Estimated by a model fitted to DFT

Task: estimate the ML-estimated r²SCAN+rVV10 result for the Fe(110)/lithiophosphate-type Li3PO4(010) interface (remark: this method failed a lab check: a work of adhesion's change between two substrates).
Answer: ideal work of separation 0.81 J/m²

Q: What does ML-estimated r²SCAN+rVV10 give for Pm-3m PaIr3(100) on P4/mmm MnPt(001)?
A: The ideal work of separation is 6.27 J/m².

Q: What does ML-estimated r²SCAN+rVV10 give for a Li(110)/K2Se(110) junction (remark: this method failed a lab check: work of separation)?
A: The ideal work of separation is 0.53 J/m².

Q: What does ML-estimated r²SCAN+rVV10 give for a Ta3B2(100)/Ti5Se4(110) junction?
A: The ideal work of separation is 1.91 J/m².

Task: estimate the ML-estimated r²SCAN+rVV10 result for a Pt2Ge3(201)/CaO(100) junction (remark: this method failed a lab check: work of separation).
Answer: ideal work of separation 0.97 J/m²

Task: estimate the ML-estimated r²SCAN+rVV10 result for P63/mmc Hf(10-11) on P42/mnm V8N(110).
Answer: ideal work of separation 4.13 J/m²

Task: estimate the ML-estimated r²SCAN+rVV10 result for a PdCu3(100)/Pd4S(001) junction.
Answer: ideal work of separation 3.75 J/m²

Task: estimate the ML-estimated r²SCAN+rVV10 result for a ZrSiSe(001)/KF(100) junction (remark: this method failed a lab check: work of separation).
Answer: ideal work of separation 0.28 J/m²